Estimates from a network trained on simulations for real and hypothetical materials (not first-principles results):

ML-DFT-HSE06 predicts that trigonal ClCrPo (No. 164) has an estimated energy band gap of 0.74 eV.
ML-DFT-r2SCAN predicts that cubic BiPb3Te4 (No. 221) has a formation enthalpy of -0.34 eV atom⁻¹.
ML-r2SCAN+rVV10 predicts that a-B15Sb7Se78 (remark: a learned potential made the glass) has a tensile modulus of 15.0 GPa.
ML-DFT-HSE06 predicts that monoclinic Cr2S4Sn(100) surface (No. 12) (from the bulk band edges) has a VBM depth below vacuum of 4.82 eV.